These calculated values have been blurred a little, so none is exact.

The approximate r2SCAN (Ansatz, on VASP's structure, k points: 4) data give the segregation energy relative to the bulk for substitutional Ga on Si site 3 (2 Ti and 3 Si neighbors) in layer 1 of the a-Ti0.50Si0.50/Si interface (sample 15) as -0.9 eV.
The pair binding energy for (Ge_{C}-S_{C})⁺ from Ge_{C}⁰ + S_{C}⁺ (energy cost of separating the pair) that approximate HSE06 assigns to Ge on C's site next to S on C's site in C (Fd-3m) is about -0.2 eV.
The approximate HSE06 + spin-orbit coupling result for the band offset VBM(In0.5Al0.5As0.5P0.5) − VBM(InP) of In0.5Al0.5As0.5P0.5/InP on InP(110) is about 0.08 eV.
Applied to N on O's site next to Ti on Hf's site in HfZrO4 (Pc, an ordered alloy), approximate HSE06 gives the pair binding energy for neutral defects (energy cost of separating the pair) as about -0.2 eV.
With the approximate dielectric-dependent hybrid + spin-orbit coupling functional, the band offset VBM(CaZrO3) − VBM(KNbO3) for the interface of calcium zirconate with potassium niobate (substrate: CaZrO3(001)) works out to about -0.52 eV.
Checked the approximate r2SCAN (VASP, relaxed) segregation energy relative to the bulk for Sb for Si in plane 2 (site 4, with 2 Ni and 3 Si as neighbours) at a contact of amorphous Ni0.50Si0.50 on Si, sample 1 and got about -0.6 eV.
The value we adopt for the approximate HSE06 (-/0) acceptor level above the valence band of vanadium (V, which isn't a vacancy) on Si's site next to interstitial C in 4H-SiC (P63mc) is 1.6 eV.
For a Σ13(510) grain boundary in rhodium with one boron atom occupying interstice 3 and another replacing the host atom at the compressed site, approximate r2SCAN gives the mean segregation energy ΔE_seg per point defect as -0.7 eV.
As for the carbon-oxygen pair (C_{Si}–O_{i}) in beta-Si3N4 (remark: some electrons of C_Si–O_i(-6) may be the host's own; C_Si–O_i(-6) may not be converged; C_Si–O_i can rearrange into a lower defect), the metastable (6-/5-) transition level above the valence band with approximate r2SCAN comes out at about 4.71 eV.
The highest transition-state energy among solute hops that approximate HSE06 assigns to diffusion of silicon-site phosphorus via silicon vacancies in cubic SiC (F-43m, 3C, q = 0, unpaired electrons: 1) is 4.9 eV.
The approximate HSE06 functional places the 2D migration barrier in the (0 0 1) plane for Ti migration by the vacancy mechanism in GaN (P63mc, wurtzite, on Ga's site, paired with a vacancy of Ga, charge -2) at 2.52 eV.
Within the approximate HSE06 approximation, the interfacial segregation energy relative to bulk Si0.75Ge0.25 for Se in place of Ge or Si at the interface of Si on Si0.75Ge0.25(001) (1.66×10¹⁴ per cm²) (remark: the alloy is an ordered stand-in) takes the value -0.03 eV.
Within the approximate r2SCAN approximation, the interfacial segregation energy relative to bulk GaAs for Al0.5Ga0.5As on (001) GaAs with O substitution for As at the interface (2D concentration of 1.56×10¹⁴ atoms per cm²) takes the value -1.07 eV.
Within approximate HSE06, the (+/3+) transition level above the valence band for Ge on Y's site next to a vacancy of O in cubic Y2O3 (Ia-3) comes to about 2.5 eV.
